{"compound": "Mg2CdTeSe2", "space_group": "Cmc21", "method": "ML-B3LYP", "static dielectric constant": 7.8}
{"compound": "Cu with Sc in solid solution (500 K)", "method": "ML-r2SCAN meta-GGA", "free energy of segregation to grain boundaries [eV]": -0.84}
{"compound": "film of Sn(100) on MoSi-ended Mo5Si3(110)", "method": "ML-r2SCAN+rVV10", "remark": "this method failed a lab check", "work of separation [J/m²]": 2.44}
{"compound": "monoclinic B3NaSe5", "space_group": "P2_1", "system": "(001)-oriented surface", "method": "ML-r2SCAN meta-GGA", "ionization potential [eV]": 5.16}
{"compound": "KMgF3(110)/MgSe2(100) interface", "method": "ML-r2SCAN+rVV10 with HSE06 band edges", "valence offset (film less substrate) [eV]": -5.47}
{"compound": "tetragonal Al2Na4Si9Sn12", "space_group": "P4_2/mmc", "method": "ML-r2SCAN meta-GGA", "bulk modulus [GPa]": 50.8}
{"compound": "LiVSiO4", "space_group": "Cmcm", "system": "(221) surface", "method": "ML-RPBE", "adsorption energy of H by RPBE [eV]": -0.29}
{"compound": "orthorhombic Ge2Se3", "space_group": "Cmc2_1", "method": "ML-r2SCAN meta-GGA", "resistivity at 300 K [μΩ cm]": 60}
{"compound": "LaBr3(11-20)/SiGe(110) interface", "method": "ML-r2SCAN+rVV10", "remark": "this method failed a lab check", "work of separation [J/m²]": 0.26}
{"compound": "tetragonal BaLa2O5Pt", "space_group": "P4/mbm", "system": "yttrium incorporated on the barium sublattice (YBa)", "method": "ML-r2SCAN with HSE06 band edges", "remark": "further charges may be stable", "transition level above valence band (+1/0) [eV]": 2.79}
{"compound": "monoclinic BMg3N2P", "space_group": "P2_1/m", "system": "(20-1)-oriented surface, from the bulk band edges", "method": "ML-HSE06 hybrid DFT", "ionization potential [eV]": 4.30}
{"compound": "a-Ta0.53La0.25Mg0.22Ox", "method": "ML-r2SCAN with HSE06's shift", "remark": "a learned potential made the glass; this method failed a lab check", "predicted Tauc gap [eV]": 4.99}
{"compound": "Sr3Mn on amorphous HfSiO4", "method": "ML-r2SCAN meta-GGA", "remark": "a learned potential made the glass", "unrelaxed work of separation [J/m²]": 2.63}
{"compound": "orthorhombic AuGaPtSi", "space_group": "Pmn2_1", "method": "ML-r2SCAN meta-GGA", "predicted band gap [eV]": 0.00}
{"compound": "tetragonal CaMgY4", "space_group": "P4/mmm", "method": "ML-r2SCAN meta-GGA", "bulk modulus [GPa]": 33.7}
{"compound": "trigonal AlCuNi4Zr2", "space_group": "P-3m1", "method": "ML-r2SCAN meta-GGA", "plasma frequency [eV]": 4.31}